formula  symmetry  case  method  remark  result
Si₀.₉Nb₀.₁O₂.₀₅ gate dielectric on Si  -  -  ML-r2SCAN with hybrid band edges  a learned potential made the glass; this method failed a lab check  ΔEc (Si₀.₉Nb₀.₁O₂.₀₅ minus Si) 2.14 eV
interface between ErGa₃ and CdS(0001̄)  -  -  ML-r²SCAN  -  specific interfacial energy -1.11 J/m2
Rh  Fm3̄m  isolated Y impurity  ML-r²SCAN  -  solution energy relative to the elemental solute -1.12 eV
HgₓMg₁₋ₓTe (x = 0.625)/Hg₀.₃₇₅Cd₀.₆₂₅Se₀.₅₆₂₅Te₀.₄₃₇₅ heterojunction, pseudomorphic on ZnTe(001)  -  -  ML-HSE06 + spin-orbit coupling  this method failed a lab check  band offset CBM(Hg₀.₃₇₅Cd₀.₆₂₅Se₀.₅₆₂₅Te₀.₄₃₇₅) − CBM(Hg₀.₆₂₅Mg₀.₃₇₅Te) -0.49 eV
Tl(0001) in contact with orthorhombic perovskite-structured SrSnO₃(001)  -  -  ML-r2SCAN+rVV10 with HSE06 band edges  -  barrier height ΦBn 0.29 eV
largely disordered LuPt/Al₂O₃ gate stack  -  -  ML-r²SCAN  a learned potential made the glass  unrelaxed work of separation 3.54 J/m2
glassy Al₀.₅₃Ti₀.₂₅Sr₀.₁₃La₀.₀₉O₁.₅₆  -  -  ML-r2SCAN+rVV10  a learned potential made the glass  material density 3.85 g/cm3
Nb3W on amorphous SiO2  -  -  ML-r²SCAN  a learned potential made the glass; this method failed a lab check  effective metal work function 3.95 eV
NdCd(110) [Pm3̄m]/AgAlO₂(101̄0) [P6₃/mmc] interface  -  -  ML-r2SCAN+rVV10 with HSE06 band edges  this method failed a lab check; 4f levels left out  barrier height ΦBn 0.58 eV
TlAgTe(001) [Pnma]/MoTe₂(0001) [P6₃/mmc] heterojunction  -  -  ML-r2SCAN+rVV10 with HSE06 band edges  -  band offset VBM(TlAgTe) − VBM(MoTe₂) 0.57 eV
Cu₂CdCrO₄ (010)  Pmn2₁  -  ML-r²SCAN  -  IP 4.77 eV
Y₂Ni₂In  P4/mbm  -  ML-r²SCAN  -  predicted band gap 0.00 eV